| formula | symmetry | method | result |
|---|---|---|---|
| B$_{16}$BiAs$_{8}$P$_{7}$ | I$\bar{4}$ | ML-r2SCAN | α$_{V}$/3 at 300 K 4.0 ppm/°C |
| NbFe2 | Fd-3m | ML-r2SCAN | α$_{V}$/3 at 300 K 7.8 ppm/°C |
| intermetallic LaNi$_{2}$Ga$_{5}$ | Immm | ML-r²SCAN, quasi-harmonic to first order | r²SCAN orientation-averaged coefficient of linear thermal expansion at 300 K 14.0 ppm/°C |
| wurtzite-derived Zn$_{3}$MoN$_{4}$ | - | ML-r2SCAN | α$_{V}$/3 at 300 K 5.7 ppm/°C |
| Ti$_{3}$LaC$_{4}$ (titanium lanthanum carbide) | Pm$\bar{3}$m | ML-r2SCAN | α$_{V}$/3 at 300 K 8.9 ppm/°C |
| intermetallic HfAuRu$_{2}$ | Fm$\bar{3}$m | ML-r²SCAN, quasi-harmonic to first order | r²SCAN orientation-averaged coefficient of linear thermal expansion at 300 K 8.6 ppm/°C |
| Be$_{7}$Zn$_{2}$Ge$_{3}$N$_{10}$ | P$\bar{1}$ | ML-r²SCAN, quasi-harmonic to first order | r²SCAN orientation-averaged coefficient of linear thermal expansion at 300 K 5.3 ppm/°C |
| intermetallic Ca$_{4}$Mn$_{23}$ | Pm$\bar{3}$n | ML-r²SCAN, quasi-harmonic to first order | r²SCAN orientation-averaged coefficient of linear thermal expansion at 300 K 15.9 ppm/°C |